Surrogate-model predictions

| Formula | Symmetry | System | Functional | Remark | Result |
|---|---|---|---|---|---|
| tungsten(IV) sulfide | P63/mmc | Ge interstitial migration, bulk 2H, net charge 0 | surrogate DFT-HSE06 | - | migration barrier 1.1 eV |
| tetragonal SrTiO3 | I4/mcm | Ca on Sr's site next to Si on Sr's site | ML-estimated DFT-HSE06 | shallow levels aren't counted | transition level above valence band (+2/0) 3.04 eV |
| diamond cubic elemental silicon | - | Ni–C defect pair (Ni_i–C_i) | estimated DFT-HSE06 | - | binding energy (positive if they attract) (Fermi level at mid-gap) 0.88 eV |
| diamond (carbon) | - | Fe–S defect pair (Fe_i–S_C) | ML-predicted DFT-HSE06 | - | binding energy (positive if they attract) (S_C(0) + Fe_i(0) → S_C–Fe_i(0)) 2.54 eV |
| carborundum | F-43m | diffusion of Si-site I via Si vacancies, 3C, doubly positive | ML-predicted DFT-r2SCAN | - | migration barrier 5.56 eV |
| 2H-WSe2 | P63/mmc | Ga on W's site next to S on Se's site | estimated DFT-HSE06 | shallow levels aren't counted | transition level above valence band (-2/-3) 1.11 eV |
| ZB indium monophosphide | - | H–Sr defect pair (H_i–Sr_In) | ML-DFT-HSE06 | - | binding energy (positive if they attract) (Fermi level at the conduction band's bottom) 0.78 eV |
| α-Al2O3 | R-3c | In on Al's site next to Nb on Al's site | estimated DFT-HSE06 | - | binding energy (positive if they attract) (In_Al(0) + Nb_Al(+2) → In_Al–Nb_Al(+2)) 0.07 eV |